{"compound": "KFeO2N4", "space_group": "C2/c", "method": "ML-r²SCAN", "bulk modulus [GPa]": 23}
{"compound": "PtSn2 on AlP(001)", "method": "ML-r2SCAN with HSE06 band edges", "remark": "this method failed a lab check", "electron barrier [eV]": 0.8}
{"compound": "LaAlO3", "space_group": "Ibca", "system": "interstitial Al", "method": "an ML model of the study of a defect (r2SCAN, against HSE06's band edges)", "remark": "further charges may be stable", "defect's formation energy in mid-gap, under the growth that favours it [eV]": 0.2}
{"compound": "CaGe3Pd3PbF24", "space_group": "R-3", "method": "ML-HSE06", "estimated band gap [eV]": 4.1}